Estimated by a model fitted to DFT

We ran estimated r2SCAN on the Ru interstitial with charge 0 in Ge (Fd-3m) (diamond-cubic) and found that its migration enthalpy is 0.72 eV. We ran ML-predicted HSE06 on a complex of the Cu_i defect and the Ta_B substitutional defect at nearest-neighbour separation in bulk hexagonal BN and found that its binding energy of the complex formed via Ta_B(0) + Cu_i(-1) → Ta_B–Cu_i(-1) is 2.74 eV. When vacancy-mediated Te_O (V_O partner), q = +2 in ZrO2 (monoclinic) is calculated with ML-predicted r2SCAN, the migration barrier is 2.79 eV. When a Si_Sr substitution beside N in place of one O atom in antiferrodistortive SrTiO3 is calculated with estimated HSE06 (remark: shallow levels aren't counted), the position of the +8/+7 level above the VBM is 0.34 eV. When the Li_Mo-W_Mo pair in 2H-MoS2 is calculated with ML-predicted HSE06 (remark: shallow levels aren't counted), the thermodynamic charge transition level (-1/-2) from the valence band is 0.66 eV. When N(i), q = -3 in HfO2 (monoclinic) is calculated with ML-predicted r2SCAN, the diffusion barrier is 2.07 eV. When the nearest-neighbour configuration of the O_Si substitutional defect and the Au_Si substitutional defect in Si-I is calculated with ML-HSE06, the binding energy with the Fermi level at the conduction band's bottom is 1.94 eV. We ran ML-estimated r2SCAN on vacancy-mediated sodium diffusion in BeO (P63mc) (wurtzite, on Be's site, paired with a vacancy of Be, charge -3) and found that its migration barrier is 2.28 eV. We ran ML-estimated HSE06 on a Li_i interstitial beside a missing carbon atom in diamond and found that its binding energy associated with v_C(-1) + Li_i(0) → v_C–Li_i(-1) is 6.8 eV. We ran ML-HSE06 on a nearest-neighbor pair of a Sb_Ti substitution and beryllium on the titanium site in anatase (TiO2) (remark: shallow levels aren't counted) and found that its transition level below conduction band (+2/+1) is 2.93 eV. We ran ML-estimated HSE06 on Mo occupying one In site and one Ni atom in place of a host In atom side by side in bixbyite In2O3 (Ia-3) and found that its binding energy (positive if they attract) (Fermi level at the host's own trapped hole's level) is -0.57 eV. When Li on Si's site next to interstitial K in quartz (SiO2) (P3221) is calculated with estimated HSE06, the binding energy of the -1 complex is 3.29 eV.